Surrogate-model predictions

We ran ML-HSE06 on Ti substituting for Zr and interstitial Co side by side in monoclinic ZrO2 and found that its binding energy of the pair in charge state 0 is 0.64 eV.
When Sr on the Sn site next to interstitial O in rutile SnO2 is calculated with ML-predicted HSE06, the binding energy associated with Sr_Sn(-1) + O_i(0) → Sr_Sn–O_i(-1) is 1.39 eV.
When one Mo atom in place of a host Zn atom adjacent to a single K interstitial in zinc-blende ZnTe is calculated with ML-estimated HSE06, the fixed-charge binding energy for Mo_Zn(0) + K_i(+1) → Mo_Zn–K_i(+1) is 0.18 eV.
When lanthanum substituting for zirconium beside calcium replacing a silicon atom in ZrSiO4 (I41/amd) is calculated with ML-HSE06, the binding energy of the -3 complex is -0.5 eV.
We ran ML-estimated HSE06 on the 1NN complex of the V_Si defect with one Nb atom in place of a host Si atom in alpha-quartz SiO2 (P3221) and found that its complex binding energy, Nb_Si(+1) + v_Si(0) → Nb_Si–v_Si(+1) is 2.12 eV.
We ran surrogate HSE06 on Ge at a site normally held by Mg in the first coordination shell of one N atom in an interstitial position in periclase (MgO) and found that its Fermi-level-dependent binding energy at the valence band's top is -1.64 eV.
When the 1NN complex of the Y_Ga substitutional defect with the Fe-on-Zn substitution in crystalline InGaZnO4, with Ga and Zn ordered in rows is calculated with estimated HSE06, the binding energy (attraction positive) for Fe_Zn(0) + Y_Ga(0) → Fe_Zn–Y_Ga(0) is 0.13 eV.
When Ni substituting for Ga next to Li at an interstitial site in wurtzite GaN is calculated with ML-HSE06, the binding energy (positive if they attract) (Ni_Ga(-1) + Li_i(+1) → Ni_Ga–Li_i(0)) is 0.69 eV.
When the first-neighbour pair formed by the Ti-on-Hf substitution and a single Cu interstitial in HfSiO4 (I41/amd) is calculated with surrogate HSE06, the binding energy (positive if they attract) (Ti_Hf(-1) + Cu_i(0) → Ti_Hf–Cu_i(-1)) is 1.63 eV.
When the nearest-neighbour pair of Sn at a site normally held by In and S occupying one O site in bixbyite In2O3 is calculated with surrogate HSE06, the Fermi-level-dependent binding energy at the host's own trapped hole's level is -1.85 eV.
When an As_Hf substitution paired with a V_O vacancy in polar orthorhombic HfO2 is calculated with ML-predicted HSE06, the stabilization energy of the pair in As_Hf(-3) + v_O(0) → As_Hf–v_O(-3) is 1.77 eV.
When interstitial vanadium complexed with the tin self-interstitial in α-tin(II) oxide is calculated with ML-estimated HSE06, the complex binding energy (energy cost of separating the pair) for (Snᵢ–vanadiumᵢ)³⁺ from Snᵢ²⁺ + vanadiumᵢ¹⁺ is 0.36 eV.
When one Fe atom in place of a host Zn atom and Ga on the Zn sublattice side by side in wurtzite ZnO is calculated with surrogate HSE06, the E_B (neutral) is 0.02 eV.
When a vacancy on the Ti sublattice and N at a site normally held by O side by side in antiferrodistortive SrTiO3 is calculated with ML-predicted HSE06, the binding energy with the Fermi level at the conduction band's bottom is -0.35 eV.
We ran ML-estimated HSE06 on Nb on Ge's site next to Ti on Ge's site in alpha-quartz GeO2 (P3121) and found that its binding energy (positive if they attract) (Nb_Ge(+1) + Ti_Ge(0) → Nb_Ge–Ti_Ge(+1)) is 0.17 eV.
When Al at a site normally held by Ga with the Na_i defect as its nearest neighbour in zinc-blende GaP (F-43m) is calculated with estimated HSE06, the fixed-charge binding energy (q = +1) is 0.01 eV.